Machine-learning estimates, not calculations

ML-predicted r2SCAN predicts that Sn on interstitial sites in the +4 charge state in SiC (4H) has a diffusion barrier of 3.15 eV.